Estimates for ideal, clean interfaces

Within ML-predicted r2SCAN+rVV10, R-3m PtCoO2(0001) on C2/m CoGe(001) is found to have an interface separation energy of 4.59 J/m2.
SrTl(110) (Pm-3m)/NbIr3(110) (Pm-3m) was studied in ML-predicted r2SCAN+rVV10, where its interface separation energy equals 3.45 J/m2.
Ba3SnO(100) (Pm-3m)/InBi(001) (P4/nmm) was studied in ML-predicted r2SCAN+rVV10, where its interface separation energy equals 1.19 J/m2.
Pt(110) (Fm-3m)/Si(110) (Fd-3m) was studied in ML-predicted r2SCAN+rVV10 (remark: this method failed a lab check: work of separation), where its interface separation energy equals 4.72 J/m2.
Within ML-predicted r2SCAN+rVV10, Ti2O(0001) (P-3m1)/Mo2GaC(0001) (P63/mmc) is found to have an interface separation energy of 5.87 J/m2.
Within ML-predicted r2SCAN+rVV10, GeSb2Te4(0001) (R-3m)/Tl2O(0001) (R-3m) is found to have an interface separation energy of 0.32 J/m2.
Within ML-predicted r2SCAN+rVV10, MgO(100) (Fm-3m)/MnO2(110) (P42/mnm) is found to have an interface separation energy of 1.23 J/m2.
Within ML-predicted r2SCAN+rVV10, Li2Te(111) (Fm-3m)/LaBr3(10-10) (P63/m) is found to have an interface separation energy of 0.3 J/m2.
Gd2BiO2(001) (I4/mmm)/MoSi2(110) (I4/mmm) was studied in ML-predicted r2SCAN+rVV10, where its interface separation energy equals 2.7 J/m2.
Within ML-predicted r2SCAN+rVV10, Au(100) (Fm-3m)/InP(100) (F-43m) (remark: this method failed a lab check: work of separation) is found to have an interface separation energy of 2.11 J/m2.
Li2Te(110) (Fm-3m)/SrO(100) (Fm-3m) was studied in ML-predicted r2SCAN+rVV10, where its interface separation energy equals 0.48 J/m2.
Within ML-predicted r2SCAN+rVV10, Hf5Al3N(10-11) (P63/mcm)/CuAl2(101) (I4/mcm) is found to have an interface separation energy of 3.21 J/m2.
Within ML-predicted r2SCAN+rVV10, Cu(111) on CaZrO3(001) (orthorhombic perovskite structure) (remark: this method failed a lab check: a work of adhesion's change between two substrates) is found to have a work of interfacial separation per unit area of 1.1 J/m2.
Within ML-predicted r2SCAN+rVV10, Ag(100) (Fm-3m)/Nb3S4(10-10) (P63/m) is found to have an interface separation energy of 1.47 J/m2.
Within ML-predicted r2SCAN+rVV10, NbGa3(112) (I4/mmm)/LiO(0001) (P63/mmc) (remark: this method failed a lab check: work of separation) is found to have an interface separation energy of 0.81 J/m2.
ZnCr2O4(100) (Fd-3m)/CdSe(100) (F-43m) was studied in ML-predicted r2SCAN+rVV10, where its interface separation energy equals 1.78 J/m2.
Within ML-predicted r2SCAN+rVV10, Ba3GeO(010) (Pnma)/ZnAl2Se4(100) (I-4) is found to have an interface separation energy of 0.84 J/m2.
Nb2C(100) (Pnma)/LaZn5(11-21) (P6/mmm) was studied in ML-predicted r2SCAN+rVV10, where its interface separation energy equals 3.34 J/m2.
Within ML-predicted r2SCAN+rVV10, Ta2C(01-11) (P-3m1)/Ag(111) (Fm-3m) is found to have an interface separation energy of 2.45 J/m2.
Within ML-predicted r2SCAN+rVV10, I41/amd WB(001) on I4/mcm W5Si3(100) is found to have an interface separation energy of 2.99 J/m2.
Within ML-predicted r2SCAN+rVV10, the AgMg(110)/OsO2(110) (rutile structure) interface (remark: this method has passed no lab check, and failed one on pairs that react) is found to have a work of interfacial separation per unit area of 2.44 J/m2.
Within ML-predicted r2SCAN+rVV10, NiB(110) (Cmcm)/CaSnF6(11-20) (R-3) (remark: this method failed a lab check: work of separation) is found to have an interface separation energy of 0.81 J/m2.
Ac(110) (Fm-3m)/InGaN2(100) (Pmc21) [wurtzite (11-20)] was studied in ML-predicted r2SCAN+rVV10 (remark: this method failed a lab check: work of separation), where its interface separation energy equals 2.56 J/m2.
Within ML-predicted r2SCAN+rVV10, Er(0001) (P63/mmc)/Hf2S(0001) (P63/mmc) is found to have an interface separation energy of 3.42 J/m2.
Within ML-predicted r2SCAN+rVV10, Ti2AlN(0001) (P63/mmc)/Ra(110) (Im-3m) is found to have an interface separation energy of 1.62 J/m2.
W(110) (Im-3m)/Pt2Ge3(201) (Pnma) was studied in ML-predicted r2SCAN+rVV10, where its interface separation energy equals 3.91 J/m2.
R-3m B6O(10-11) on I41/amd TbVO4(110) was studied in ML-predicted r2SCAN+rVV10, where its interface separation energy equals 2.15 J/m2.
Within ML-predicted r2SCAN+rVV10, HfGe2(010) (Cmcm)/NdPdBi(110) (F-43m) (remark: this method failed a lab check: work of separation) is found to have an interface separation energy of 1.96 J/m2.
BiGaO3(100) (Pcca)/SiO2(110) (I-42d) was studied in ML-predicted r2SCAN+rVV10, where its interface separation energy equals 2.23 J/m2.
Within ML-predicted r2SCAN+rVV10, Fd-3m NdPt2(111) on Fm-3m Li3Sb(111) (remark: this method failed a lab check: work of separation) is found to have an interface separation energy of 1.78 J/m2.
Within ML-predicted r2SCAN+rVV10, CuS(0001) (P63/mmc)/Ga2O3(0001) (R-3c) (remark: this method failed a lab check: work of separation) is found to have an interface separation energy of 0.98 J/m2.
Pm-3m HfIr3(100) on I-4 Zr3Te(110) was studied in ML-predicted r2SCAN+rVV10, where its interface separation energy equals 6.1 J/m2.